{"formula": "Cr impurity in W at T = 850 K", "xc": "ML-DFT (r2SCAN)", "free energy of solute segregation to grain boundaries [eV]": -0.59}
{"formula": "AgBTe2", "sg": "I-42d, tetragonal", "xc": "ML-HSE06+D3", "clamped-ion dielectric permittivity ε(∞)": 9.2}